| compound | space group | case | method | remark | result |
|---|---|---|---|---|---|
| YScO3/La0.5Bi0.5Al0.5Ga0.5O3 on BaTiO3(001) | - | - | an ML model of a dielectric-dependent hybrid+SOC | this method failed a lab check | conduction band lineup (La0.5Bi0.5Al0.5Ga0.5O3 measured from YScO3) -2.05 eV |
| Na4UO5 | I4/m | (114) surface | ML-DFT (r2SCAN) | - | surface energy σ 0.66 J/m² |